Machine-learning estimates, not calculations

crystal, functional, remark, work of separation [J/m²]
δ-TaNi3(100) on a cubic magnesium germanide (111) substrate, ML-r2SCAN+rVV10, this method failed a lab check: work of separation, 2